Predictions of a model fitted to DFT for possibly hypothetical materials (not first-principles results)

compound; symmetry; functional; E_f [eV atom⁻¹]
tetragonal Mn24V16Co5S15; P4/mmm, no. 123; ML-r²SCAN; -0.63